## La2GeTe4 (R-3m)
ML-r²SCAN+rVV10 results
bulk modulus: 30 GPa

## AlSb0.8125As0.1875/AlSb heterojunction, (001) orientation, at the in-plane lattice constant of In0.25Al0.75Sb
ML-HSE06+SOC results
remark: this method failed a lab check
hole barrier from the first layer into the second: 0.0 eV

## BiTiO3 (R-3)
ML-r²SCAN, quasi-harmonic to first order results
mean linear thermal expansion at 300 K by r2SCAN: 8 10⁻⁶/K

## amorphous SiO2/HfO2 stack with a layer of vanadium oxide
ML-r²SCAN results
remark: a learned potential made the glass; this method failed a lab check; the HfO2 is largely crystalline
threshold shift: -0.23 V

## Sn18VTi4O44 (P21)
ML-HSE results
predicted band gap: 1.9 eV

## melt-quenched amorphous Zr–B–N–H (68 at.% Zr, 7 at.% B, 11 at.% N and 14 at.% H, 2.071 g/cm3)
ML-r²SCAN results
remark: a learned potential made the glass
static dielectric constant: 17

## Ca4Si2O7F2 (P21/c), B incorporated on the Si sublattice
ML-DD-RSH-CAM results
remark: further charges may be stable
transition level above valence band (0/-1): 3.3 eV

## Ru16BiSn2O39 (Immm)
ML-r²SCAN results
remark: without LO-TO splitting
highest zone-center phonon: 743 cm-1

## NpRbH2I8 (P-1)
ML-r²SCAN+rVV10 results
formation energy: -0.7 eV/atom

## Mg2YTe3 (C2/m), neutral vacancy on the Mg sublattice, Mg-rich
ML-r²SCAN+rVV10 results
formation energy: -0.1 eV

## TaB2 on AlN(0001)
ML-r²SCAN with HSE06 band edges results
remark: this method failed a lab check
electron barrier: 2.7 eV

## Re (0001)/1L-HfS2 contact
ML-r²SCAN+rVV10 results
unrelaxed work of separation: 1.4 J/m²